# Properties predicted by machine learning for real and hypothetical materials (not calculations)

ML-r²SCAN+rVV10 predicts that glassy Si–Ti–Y–O (16 at.% Si, 9.8 at.% Ti, 9.1 at.% Y and 65.2 at.% O) (remark: a learned potential made the glass) has a Young's modulus of 90 GPa.
ML-r²SCAN+rVV10 predicts that glassy NbTaTeSe (atomic ratio Nb:Ta:Te:Se = 14:8:18:60) (remark: a learned potential made the glass) has a Young's modulus of 25 GPa.
ML-r²SCAN+rVV10 predicts that glassy Si–Al–O–N (25.6 at.% Si, 17 at.% Al, 18.9 at.% O and 38.5 at.% N) (remark: a learned potential made the glass) has a Young's modulus of 205 GPa.
ML-r²SCAN gives melt-quenched amorphous ZrTa (atomic ratio Zr:Ta = 73:27) (remark: a learned potential made the glass; the modulus is about 15% above a fully relaxed glass's) a Young's modulus of 72 GPa.
ML-r²SCAN+rVV10 gives glassy Te–W–O (16.6 at.% Te, 12.5 at.% W and 70.8 at.% O) (remark: a learned potential made the glass) a Young's modulus of 46 GPa.
ML-r²SCAN+rVV10 predicts that glassy Si–B–O–N (32.4 at.% Si, 2.1 at.% B, 61 at.% O and 4.6 at.% N) (remark: a learned potential made the glass) has a Young's modulus of 74 GPa.
ML-r²SCAN+rVV10 predicts that glassy P–Si–Ge–O (13.1 at.% P, 12.5 at.% Si, 5.6 at.% Ge and 68.8 at.% O) (remark: a learned potential made the glass) has a Young's modulus of 57 GPa.
ML-r²SCAN+rVV10 gives amorphous Al61Zr39 oxynitride with 36% N (remark: a learned potential made the glass) a Young's modulus of 160 GPa.
ML-r²SCAN+rVV10 predicts that glassy Al–Zr–O–N (25.3 at.% Al, 16.2 at.% Zr, 34.5 at.% O and 24 at.% N) (remark: a learned potential made the glass) has a Young's modulus of 162 GPa.
ML-r²SCAN gives amorphous Fe57Co23Ta7B13 alloy (remark: a learned potential made the glass; the modulus is about 15% above a fully relaxed glass's) a Young's modulus of 165 GPa.
ML-r²SCAN+rVV10 predicts that amorphous Sn39In35Ge26 oxide (remark: a learned potential made the glass) has a Young's modulus of 106 GPa.
ML-r²SCAN predicts that amorphous Fe41Ti59 (remark: a learned potential made the glass; the modulus is about 15% above a fully relaxed glass's) has a Young's modulus of 102 GPa.
ML-r²SCAN+rVV10 gives glassy Al–Hf–La–O (31.2 at.% Al, 5.1 at.% Hf, 2.7 at.% La and 61 at.% O) (remark: a learned potential made the glass) a Young's modulus of 145 GPa.
ML-r²SCAN+rVV10 gives amorphous Hf88Zn12 oxide (remark: a learned potential made the glass) a Young's modulus of 146 GPa.
ML-r²SCAN+rVV10 gives amorphous As20Ca41Ta34Se5 (remark: a learned potential made the glass) a Young's modulus of 48 GPa.
ML-r²SCAN+rVV10 gives amorphous Sr50Ga24Al17In9 oxide (remark: a learned potential made the glass) a Young's modulus of 71 GPa.
ML-r²SCAN+rVV10 gives glassy ZnInTe (atomic ratio Zn:In:Te = 23:10:67) (remark: a learned potential made the glass) a Young's modulus of 26 GPa.
ML-r²SCAN+rVV10 gives glassy GeSiSe (atomic ratio Ge:Si:Se = 34:35:31) (remark: a learned potential made the glass) a Young's modulus of 59 GPa.
ML-r²SCAN+rVV10 gives glassy Si–Al–Y–O (19.5 at.% Si, 11.9 at.% Al, 4.7 at.% Y and 63.9 at.% O) (remark: a learned potential made the glass) a Young's modulus of 87 GPa.
ML-r²SCAN+rVV10 predicts that glassy Si–La–O–N (38.5 at.% Si, 1.6 at.% La, 21 at.% O and 38.9 at.% N) (remark: a learned potential made the glass) has a Young's modulus of 186 GPa.
ML-r²SCAN+rVV10 gives amorphous Zn24Ag12Te41Se23 (remark: a learned potential made the glass) a Young's modulus of 32 GPa.
ML-r²SCAN+rVV10 gives glassy Si–Li–Al–O (19.6 at.% Si, 11.8 at.% Li, 9.4 at.% Al and 59.2 at.% O) (remark: a learned potential made the glass) a Young's modulus of 76 GPa.
ML-r²SCAN predicts that amorphous W49Co22Si13Sr16 (remark: a learned potential made the glass; the modulus is about 15% above a fully relaxed glass's) has a Young's modulus of 94 GPa.
ML-r²SCAN+rVV10 gives glassy Hf–Y–Bi–O (26.4 at.% Hf, 4.9 at.% Y, 3.5 at.% Bi and 65.3 at.% O) (remark: a learned potential made the glass) a Young's modulus of 132 GPa.
ML-r²SCAN+rVV10 gives glassy In–Sc–O (36.4 at.% In, 3.6 at.% Sc and 60 at.% O) (remark: a learned potential made the glass) a Young's modulus of 111 GPa.
ML-r²SCAN+rVV10 gives glassy Te–Si–O (22.7 at.% Te, 10.7 at.% Si and 66.7 at.% O) (remark: a learned potential made the glass) a Young's modulus of 50 GPa.
ML-r²SCAN+rVV10 predicts that glassy Ti–Pb–O (25.7 at.% Ti, 11.5 at.% Pb and 62.8 at.% O) (remark: a learned potential made the glass) has a Young's modulus of 74 GPa.
ML-r²SCAN+rVV10 gives glassy SiB0.375N0.411 (density 2.938 g/cm³) (remark: a learned potential made the glass) a Young's modulus of 208 GPa.
ML-r²SCAN+rVV10 predicts that glassy Lu–Hf–Ba–O (21.6 at.% Lu, 13.3 at.% Hf, 3 at.% Ba and 62 at.% O) (remark: a learned potential made the glass) has a Young's modulus of 116 GPa.
ML-r²SCAN+rVV10 gives glassy Al–La–O (33.6 at.% Al, 6.4 at.% La and 60 at.% O) (remark: a learned potential made the glass) a Young's modulus of 128 GPa.
ML-r²SCAN+rVV10 predicts that glassy SiN:H (74 at.% Si, 15 at.% N and 11 at.% H, density 2.348 g/cm³) (remark: a learned potential made the glass) has a Young's modulus of 116 GPa.
ML-r²SCAN+rVV10 gives glassy Si–Al–Ti–O–N (21.8 at.% Si, 12.6 at.% Al, 2.6 at.% Ti, 53.5 at.% O and 9.4 at.% N) (remark: a learned potential made the glass) a Young's modulus of 111 GPa.